{"compound": "crystalline Ta₃V/amorphous HfO₂, with 7 O/nm² at the interface", "method": "ML-r2SCAN", "remark": "a learned potential made the glass", "unrelaxed work of separation [J/m²]": 2.70}
{"compound": "Ir₃Cd/amorphous ZrO₂", "method": "ML-r2SCAN", "remark": "a learned potential made the glass", "unrelaxed work of separation [J/m²]": 1.27}
{"compound": "crystalline Rh/amorphous Al₂O₃", "method": "ML-r2SCAN", "remark": "a learned potential made the glass", "unrelaxed work of separation [J/m²]": 1.20}
{"compound": "Fe₃Au/amorphous HfO₂", "method": "ML-r2SCAN", "remark": "a learned potential made the glass", "unrelaxed work of separation [J/m²]": 1.19}